ML-r2SCAN+rVV10 gives a ScNi2(110)/MoGe2(100) junction (remark: this method failed a lab check) a work of separation of 3.72 J m-2. ML-r2SCAN+rVV10 predicts that a Co2B(101)/Sb2Te2Se(0001) junction (remark: this method failed a lab check) has a work of separation of 1.52 J m-2. ML-r2SCAN+rVV10 gives a Mg(0001)/CuInS2(103) junction (remark: this method failed a lab check) a work of separation of 1.35 J m-2. ML-r2SCAN+rVV10 predicts that Im-3m Fe(110) on R3c BiFeO3(11-20) (remark: this method failed a lab check) has a work of separation of 2.70 J m-2. ML-r2SCAN+rVV10 predicts that a SrCN2(01-12)/Ca3WO6(10-1) junction (remark: this method failed a lab check) has a work of separation of 1.19 J m-2. ML-r2SCAN+rVV10 predicts that Fm-3m KCl(100) on I41/a SrMgF4(001) (remark: this method failed a lab check) has a work of separation of 0.43 J m-2. ML-r2SCAN+rVV10 gives a FeCo(110)/Li3As(0001) junction (remark: this method failed a lab check) a work of separation of 1.29 J m-2. ML-r2SCAN+rVV10 predicts that Im-3m Fe(110) on P21/c As2S3(010) (remark: this method failed a lab check) has a work of separation of 2.21 J m-2. ML-r2SCAN+rVV10 gives an InAs(111)A/monoclinic HfO2(11-1) junction (remark: this method failed a lab check) a work of separation of 0.70 J m-2. ML-r2SCAN+rVV10 predicts that a Mo5Si3(101)/TaTe2(20-1) junction (remark: this method failed a lab check) has a work of separation of 1.54 J m-2. ML-r2SCAN+rVV10 predicts that a ZrSe2(0001)/CdSnAs2(110) junction (remark: this method failed a lab check) has a work of separation of 0.23 J m-2. ML-r2SCAN+rVV10 gives an AuSn(10-11)/cubic SrZrO3(110) junction (remark: this method failed a lab check) a work of separation of 0.99 J m-2. ML-r2SCAN+rVV10 predicts that P-3m1 ThCu2P2(0001) on F-43m BeTe(110) (remark: this method failed a lab check) has a work of separation of 0.42 J m-2. ML-r2SCAN+rVV10 predicts that a RbHoS2(0001)/fcc Co(111) junction (remark: this method failed a lab check) has a work of separation of 0.44 J m-2. ML-r2SCAN+rVV10 predicts that a PtIn2(111)/CaMg2As2(0001) junction, lattice match 2 (remark: this method failed a lab check) has a work of separation of 0.98 J m-2. ML-r2SCAN+rVV10 gives a GeSe(100)/Ge(100) junction, lattice match 4 (remark: this method failed a lab check) a work of separation of 0.79 J m-2. ML-r2SCAN+rVV10 predicts that a Pt2Ge3(100)/TaSi2(0001) junction (remark: this method failed a lab check) has a work of separation of 3.22 J m-2. ML-r2SCAN+rVV10 predicts that a MoSe2(0001)/Cu3Al(100) junction (remark: this method failed a lab check) has a work of separation of 0.75 J m-2. ML-r2SCAN+rVV10 predicts that a SrF2(110)/Nb2Se(100) junction (remark: this method failed a lab check) has a work of separation of 0.63 J m-2. ML-r2SCAN+rVV10 predicts that Pnnm Pd2B(101) on P42/mnm TiO2(110) (remark: this method failed a lab check) has a work of separation of 0.94 J m-2. ML-r2SCAN+rVV10 predicts that a RbNdO2(10-14)/CsPbCl3(110) junction (remark: this method failed a lab check) has a work of separation of 0.45 J m-2. ML-r2SCAN+rVV10 gives a MgAl2Se4(0001)/Sr3Ti2O7(001) junction (remark: this method failed a lab check) a work of separation of 0.30 J m-2. ML-r2SCAN+rVV10 predicts that an Ag3PS4(010)/SnSe2(0001) junction (remark: this method failed a lab check) has a work of separation of 0.31 J m-2. ML-r2SCAN+rVV10 gives a Bi(0001)/Cu3TaSe4(100) junction (remark: this method failed a lab check) a work of separation of 0.58 J m-2.